Predictions of a model fitted to DFT for real and hypothetical materials (not first-principles results):

[ML-r²SCAN] Zn₃FeBIr₇Pd₃ [P1]: predicted bandgap = 0.00 eV
[ML-r²SCAN] Hf3Pd2Si3 [Cmcm]: predicted bandgap = 0.00 eV
[ML-r2SCAN+rVV10] Sn₂Ge₂ClI₇ [C2]: predicted bandgap = 1.67 eV
[ML-r²SCAN] La₂Sc₃Al [P3̄m1]: predicted bandgap = 0.00 eV
[ML-r²SCAN] Ba₃MgGa₃ [P6₃/mmc]: predicted bandgap = 0.00 eV
[ML-r²SCAN] MgAg4Au5 [P4/mmm]: predicted bandgap = 0.00 eV
[ML-r²SCAN] SrCoI4 [P21]: predicted bandgap = 1.49 eV
[ML-r2SCAN+rVV10] RbBaVS₄ [P2₁/m]: predicted bandgap = 1.80 eV